Rough figures, taken from calculations and perturbed at random.

The value we adopt for the approximate r²SCAN pairing energy (> 0 is attractive) for Li(Mg)⁻ + Va(Mg)⁰ ⇌ (Li(Mg)-Va(Mg))⁻ of the vacancy-lithium pair (Va(Mg)–Li(Mg)) in rocksalt MgO is about 0.55 eV.
Checked the approximate HSE pairing energy (> 0 is attractive) for H(i)⁻ + O(i)²⁻ ⇌ (H(i)-O(i))³⁻ for the oxygen-hydrogen pair (O(i)–H(i)) in baddeleyite-type HfO2 and got about -0.13 eV.
The short answer is that the approximate HSE pairing energy (> 0 is attractive) for Fermi level in the middle of the gap for the scandium-gallium pair (Sc(Mg)–Ga(Mg)) in MgO (No. 225) is about -0.58 eV.
The pairing energy (> 0 is attractive) for Nb(Zr)⁻ + Va(O)⁻ ⇌ (Nb(Zr)-Va(O))²⁻ for Nb on Zr's site next to a vacancy of O in monoclinic ZrO2 (P21/c), according to approximate r²SCAN, is about 0.37 eV.
Within approximate r²SCAN, the pairing energy (> 0 is attractive) for Al(Hf)⁺ + N(O)⁵⁺ ⇌ (Al(Hf)-N(O))⁶⁺ for Al on Hf's site next to N on O's site in HfZrO4 (Pc, an ordered alloy) (remark: the host may rearrange around Al_Hf–N_O(+6); Al_Hf–N_O(+6) may not be converged; the host may rearrange around Al_Hf(+1); the host may rearrange around N_O(+5); N_O(+5) may not be converged) comes to about 3.48 eV.
The approximate HSE data give the pairing energy (> 0 is attractive) for Fermi level at the valence band maximum for Ag on Zn's site next to interstitial Li in wurtzite ZnO (P63mc) as 0.12 eV.
For P on Si's site next to a vacancy of C in 3C-SiC (F-43m), the approximate r²SCAN pairing energy (> 0 is attractive) for P(Si)⁺ + Va(C)⁰ ⇌ (P(Si)-Va(C))⁺ is about 0.81 eV.
Based on approximate r²SCAN, the pairing energy (> 0 is attractive) for Li(Ga)⁻ + Zn(Ga)⁻ ⇌ (Li(Ga)-Zn(Ga))²⁻ for Li on Ga's site next to Zn on Ga's site in wurtzite GaN (P63mc) is estimated at -0.1 eV.
Approximate r²SCAN pairing energy (> 0 is attractive) for O(N)⁺ + H(i)⁺ ⇌ (O(N)-H(i))²⁺ for the hydrogen-oxygen pair (H(i)–O(N)) in β-Si3N4: -1.13 eV.
Evaluating the pairing energy (> 0 is attractive) for Al(Hf)⁻ + Si(Hf)⁰ ⇌ (Al(Hf)-Si(Hf))⁻ for the silicon-aluminum pair (Si(Hf)–Al(Hf)) in ordered Hf0.5Zr0.5O2 (No. 7, an ordered alloy) with approximate r²SCAN gives about 1.1 eV.
The approximate r²SCAN value of the pairing energy (> 0 is attractive) for Al(Zr)⁻ + C(O)³⁺ ⇌ (Al(Zr)-C(O))²⁺ for the carbon-aluminum pair (C(O)–Al(Zr)) in m-ZrO2 is 2.65 eV.
The predicted pairing energy (> 0 is attractive) for Fermi level at the conduction band minimum for the vacancy-lithium pair (Va(O)–Li(Ga)) in beta-Ga2O3 (No. 12), using approximate HSE, is 1.40 eV.
[approximate r²SCAN] The pairing energy (> 0 is attractive) for In(Zn)⁺ + Va(Se)⁰ ⇌ (In(Zn)-Va(Se))⁺ for the vacancy-indium pair (Va(Se)–In(Zn)) in sphalerite ZnSe is 1.20 eV.
Approximate HSE | the carbon-boron pair (C(N)–B(Si)) in Si2N2O (No. 36) (remark: B_Si–C_N(+2) has rearranged away from the named sites; the host may rearrange around B_Si–C_N(+2); B_Si–C_N can rearrange into a lower defect) | pairing energy (> 0 is attractive) for B(Si)⁺ + C(N)⁺ ⇌ (B(Si)-C(N))²⁺ | 2.19 eV
